Estimates from a network trained on simulations for materials that may not exist (not simulated directly).

1. LaRu2Sn2B(010) surface in Amm2: an ML model of the study of adsorption in HSE06+D4 (starting from r2SCAN's structures) ΔE_ads(OH) at the HSE06-D4 level -1.58 eV
2. Zr4Co3Rh in Pm, (100) surface: an ML model of the study of adsorption in HSE06 (starting from r2SCAN+rVV10's structures) E_ads(O) from HSE06 -2.18 eV
3. BaAu2O6(10-11) surface in P-31m: ML-RPBE DFT-RPBE adsorption energy E_ads of N 1.47 eV
4. Zr4Ga2S in C2/m, (31-1) surface: ML-RPBE DFT-RPBE adsorption energy E_ads of O -2.64 eV
5. CaFe6Al6(101) surface in Immm: an ML model of the study of adsorption in HSE06 (starting from r2SCAN's structures) E_ads(S) from HSE06 -2.45 eV
6. TaAg3 in I4/mmm, (112) surface: ML-RPBE RPBE adsorption energy of CO -1.64 eV
7. ordered HfGa0.5Al2.5(211) surface in Pbam: ML-RPBE DFT-RPBE adsorption energy E_ads of N -1.14 eV
8. EuRe4Ge4 in Cm, (101) surface: an ML model of the study of adsorption in HSE06+D4 (starting from r2SCAN's structures) ΔE_ads(HCOO) at the HSE06-D4 level -2.66 eV